Estimated by a model fitted to DFT

Formula & Theory & Remark & Work of separation W$_{sep}$ [J/m^2] \\
\hline
P4/mmm TiAl(001) on top of Cmmm BiTi$_{8}$O$_{7}$(010) & estimated r²SCAN+rVV10 & - & 3.29 \\
R-3c Ni3C(11-23) on Pnma Co2Si(100) & estimated r²SCAN+rVV10 & - & 4.28 \\
P6/mmm YB$_{2}$(10$\bar{1}$1) on top of R$\bar{3}$m Bi(01$\bar{1}$2) & estimated r²SCAN+rVV10 & - & 1.72 \\
film of La(111) on Nb$_{2}$C(0001) (anti-CdI2 type) & estimated r²SCAN+rVV10 & this method has passed no lab check, and failed one on pairs that react & 3 \\
I4/mmm Gd$_{2}$BiO$_{2}$(001) on top of I4$_{1}$/amd Mo$_{2}$N(001) & estimated r²SCAN+rVV10 & - & 2.67 \\
Pn$\bar{3}$m Cu$_{2}$O(111) on top of 4H SiC(0001)A & estimated r²SCAN+rVV10 & - & 2.96 \\
P6$_{3}$/mmc NbSe$_{2}$(0001) on top of R32 Ni$_{3}$Se$_{2}$(10$\bar{1}$1) & estimated r²SCAN+rVV10 & - & 0.69 \\
Fm-3m Pt(110) on Im-3m Fe(110) & estimated r²SCAN+rVV10 & - & 5.03 \\